Estimates, from a fitted model

For each compound: ML-estimated thermal conductivity [W/(m K)]; ML-estimated bulk modulus K [GPa]
Sr3ZnSb2O9 | 2.4 138
Cu2P8Se3I2 | 1.8 26.9
HfNiSb [F-43m] | 12 130
Al2H4BrN3 | 4.6 30.2
Zr0.32Ti0.68 | 16 98
Al0.9Sb1.1Se0.3 | 6.2 47.7
SrFPbBiO3 | 1.1 40.1
Zn4As4Ge | 2.6 67
Lu(SbS2)2 | 1.0 39.2
Yb3Dy5O12 | 4.0 149
TiZnCd4Hg2Se9 | 0.63 44.5
Nb0.65Ta0.35Se2 | 4.2 48.2
K0.73Cs0.27Cl | 2.1 17.4
MgSiN1.92K0.08 | 14 175
AgHg3Cl4 | 0.36 20.1
SrFPbBS3 | 1.0 36.1
K6AlFe2Ir4O13 | 3.9 99
K3O4 [P42/mbc] | 1.6 30.6
SePF5 | 1.3 11.3
SnB4S7 | 3.0 51
Ba4GdBi3O10 | 0.9 62
LiSnCd | 37 41.3
Tl3SbTe3 | 0.34 18.1
Ti5KAs2 [I4/mcm] | 4.8 80